tetragonal Ni₅Pt₂Cu in I4/mmm
functional: ML-r²SCAN
log moment slope with log volume: 1.03

tetragonal Mn₆RuCu in P4/mmm
functional: ML-r²SCAN
log moment slope with log volume: 0.72